Surrogate-model predictions for real and hypothetical materials

compound	symmetry	system	functional	remark	result
Tl2Ca2(SO4)3	P213	(110) surface	ML-r2SCAN	-	IP 6.68 eV
MgB2(10-11) [P6/mmm] contact on La4Ti3O12(0001) [R-3]	-	-	ML-r²SCAN+rVV10 with HSE06 band edges	this method failed a lab check	Ec − EF at the interface 0.36 eV